{"formula": "R-3m KLaO2(10-14)/P-3m1 MgO2H2(0001) interface", "xc": "ML-r2SCAN+rVV10 with HSE06 band edges", "band offset VBM(KLaO2) − VBM(MgO2H2) [eV]": 1.48}